Estimates for ideal, clean interfaces

Q: What does ML-r2SCAN+rVV10 give for cubic Co2FeAl(110) deposited on hexagonal Zr(10-11)?
A: The work of separation is 4.06 J/m².

Task: estimate the ML-r2SCAN+rVV10 result for hexagonal Sm(0001) deposited on trigonal Ta2C(0001).
Answer: work of separation 3.4 J/m²

Q: What does ML-r2SCAN+rVV10 give for tetragonal AgGaS2(110) deposited on orthorhombic InOF(100)?
A: The work of separation is 1.55 J/m².

Q: What does ML-r2SCAN+rVV10 give for Pd(111) on ZrO2(001) (baddeleyite structure) (remark: this method failed a lab check: a work of adhesion's change between two substrates)?
A: The work of separation is 1.37 J/m².

Task: estimate the ML-r2SCAN+rVV10 result for orthorhombic Ti9Se2(100) deposited on cubic LaH2(111).
Answer: work of separation 1.89 J/m²

Q: What does ML-r2SCAN+rVV10 give for cubic PdAs2(100) deposited on cubic PrMg(100)?
A: The work of separation is 2.84 J/m².

Q: What does ML-r2SCAN+rVV10 give for hexagonal TaS2(0001) deposited on hexagonal TaB2(10-11)?
A: The work of separation is 1.22 J/m².

Task: estimate the ML-r2SCAN+rVV10 result for tetragonal MgGeP2(100) deposited on orthorhombic CaNb2O4(010).
Answer: work of separation 1.16 J/m²

Task: estimate the ML-r2SCAN+rVV10 result for hexagonal Cd(0001) deposited on cubic La2Zr2O7(110) (remark: this method failed a lab check: work of separation).
Answer: work of separation 0.47 J/m²

Task: estimate the ML-r2SCAN+rVV10 result for hexagonal BaAg5(0001) deposited on rhombohedral NaNO3(0001) (remark: this method failed a lab check: work of separation).
Answer: work of separation 0.67 J/m²

Q: What does ML-r2SCAN+rVV10 give for an Al3Sc(111) coating on TiO2(110) (brookite type) (remark: this method failed a lab check: a work of adhesion's change between two substrates)?
A: The work of separation is 1.6 J/m².

Task: estimate the ML-r2SCAN+rVV10 result for cubic Ir2P(100) deposited on hexagonal MoP(0001).
Answer: work of separation 6.49 J/m²

Task: estimate the ML-r2SCAN+rVV10 result for F-43m YNiSb(110) on F-43m TbNiSb(110).
Answer: work of separation 2.84 J/m²

Q: What does ML-r2SCAN+rVV10 give for I4/mmm HfH2(101) on P63/mmc Os(0001)?
A: The work of separation is 3.85 J/m².

Q: What does ML-r2SCAN+rVV10 give for cubic ScRh3(111) deposited on cubic YbIn(111)?
A: The work of separation is 3.28 J/m².

Q: What does ML-r2SCAN+rVV10 give for Cmcm YGe3(010) on C2/m Al2O3(100) (remark: this method failed a lab check: work of separation)?
A: The work of separation is 0.92 J/m².

Task: estimate the ML-r2SCAN+rVV10 result for tetragonal MoO2(101) deposited on tetragonal Hf3Ge2(110).
Answer: work of separation 3.62 J/m²

Q: What does ML-r2SCAN+rVV10 give for cubic LuNiSb(100) deposited on tetragonal Ba2ZrO4(001)?
A: The work of separation is 1.44 J/m².

Q: What does ML-r2SCAN+rVV10 give for P-3m1 Sc2C(0001) on Fm-3m SrCl2(111) (remark: this method failed a lab check: work of separation)?
A: The work of separation is 0.7 J/m².

Q: What does ML-r2SCAN+rVV10 give for cubic YPt3(100) deposited on tetragonal InGaAs2(100) [zincblende (110)] (remark: this method failed a lab check: work of separation)?
A: The work of separation is 2.64 J/m².

Q: What does ML-r2SCAN+rVV10 give for cubic ZnTe(100) deposited on cubic BaSnO3(100)?
A: The work of separation is 1.11 J/m².

Task: estimate the ML-r2SCAN+rVV10 result for cubic ZrW2(111) deposited on trigonal Mg4Nb2O9(0001) (remark: this method failed a lab check: work of separation).
Answer: work of separation 2.51 J/m²

Task: estimate the ML-r2SCAN+rVV10 result for hexagonal Tc(10-11) deposited on rhombohedral KLaO2(0001) (remark: this method failed a lab check: work of separation).
Answer: work of separation 0.5 J/m²

Q: What does ML-r2SCAN+rVV10 give for orthorhombic Nb2B3(010) deposited on tetragonal MnF2(100) (remark: this method failed a lab check: work of separation)?
A: The work of separation is 1.82 J/m².